## RaMg2URhO9 in Fm-3m
ML-DFT (r2SCAN) results
splitting between the top valence band and the next same-spin band: 0.01 eV

## tetragonal CuFeSiO4 in P4_122, no. 91
ML-r2SCAN+U results
splitting between the top valence band and the next same-spin band: 0.00 eV